{"formula": "TaOBr2 in bilayer form", "xc": "ML-r2SCAN+rVV10", "remark": "this method failed a lab check", "work of separation [J/m²]": 0.234}
{"formula": "V3Si deposited on β-Ga2O3(100)", "xc": "ML-r2SCAN with HSE06 band edges", "remark": "this method failed a lab check", "electron barrier [eV]": 0.22}
{"formula": "VW5Mo2", "sg": "#139", "xc": "ML-r²SCAN", "shear modulus [GPa]": 141}
{"formula": "RaLi2SnTeS3", "sg": "P1", "xc": "ML-r2SCAN and r2SCAN+rVV10", "static permittivity": 9.8}
{"formula": "glassy Mg21.6Si14.1Al5.8O58.5", "xc": "ML-r²SCAN", "remark": "a learned potential made the glass", "formation energy [eV/atom]": -2.96}
{"formula": "YTiPO6", "sg": "#82", "xc": "ML-r2SCAN+rVV10", "mean electron mass [electron masses]": 5.5}
{"formula": "Li8Sb7PPd8Se24", "sg": "Cc", "xc": "ML-r²SCAN", "hole mass [m_e]": 2.26}
{"formula": "Mg2LaSbO6", "sg": "R-3", "xc": "ML-r²SCAN", "shear modulus [GPa]": 66}